Values estimated by a neural network for possibly hypothetical materials

* film of SrCl2(110) on PbClF(001): ML-r²SCAN+rVV10 with HSE06 band edges VBM of SrCl2 relative to PbClF 0.47 eV
* film of BiOCl(001) on AlGaAs2(100) [zincblende (110)]: ML-r²SCAN+rVV10 with HSE06 band edges VBM of BiOCl relative to AlGaAs2 -3.15 eV
* film of Si3Ge(210) [diamond structure (310)] on MoSe2(0001): ML-r²SCAN+rVV10 with HSE06 band edges VBM of Si3Ge relative to MoSe2 0.40 eV
* film of Sc2O3(100) on SnO2(110): ML-r²SCAN+rVV10 with HSE06 band edges VBM of Sc2O3 relative to SnO2 0.61 eV